crystal & theory & remark & unrelaxed work of separation [J/m²] \\
\hline
crystalline PdTi on top of Al2O3, interfacial oxygen 7 nm⁻² & ML-r²SCAN & a learned potential made the glass & 3.15 \\
Pb3Ru on top of ZrO2 & ML-r²SCAN & a learned potential made the glass & 0.21 \\
Sn3Ni on top of HfO2 & ML-r²SCAN & a learned potential made the glass & 0.39 \\
crystalline Ni3Sr on top of HfSiO4 & ML-r²SCAN & a learned potential made the glass & 2.07 \\
AuGa on top of SiO2 & ML-r²SCAN & a learned potential made the glass & 0.15 \\
NbSi3 on amorphous ZrO2 & ML-r²SCAN & a learned potential made the glass & 1.74 \\
CoIn on amorphous ZrO2 & ML-r²SCAN & a learned potential made the glass & 0.42 \\
crystalline IrMg on amorphous ZrO2 & ML-r²SCAN & a learned potential made the glass & 3.49 \\